Machine-learning estimates, not calculations

When Rh(100)/Nb4O5(100) is calculated with estimated r²SCAN+rVV10, the work of interfacial separation is 4.62 J/m².